# Estimates from a network trained on simulations for known or invented materials (not first-principles results)

ML-r2SCAN meta-GGA run on monoclinic Ge3(BO3)2 [C2/c], temperature: 300 K finished: lattice component of thermal conductivity (κl) = 1.77 W/m-K
ML-r2SCAN meta-GGA run on tetragonal BaSnN2 [I-42d], temperature: 300 K finished: lattice component of thermal conductivity (κl) = 3.46 W/m-K
ML-r2SCAN+rVV10 run on monoclinic Ba5Sr3Ca3Cd3Sb10 [Cm], temperature: 300 K finished: lattice component of thermal conductivity (κl) = 1.04 W/m-K
ML-r2SCAN+U run on orthorhombic Mn2O3F [Amm2], temperature: 300 K finished: lattice component of thermal conductivity (κl) = 27.0 W/m-K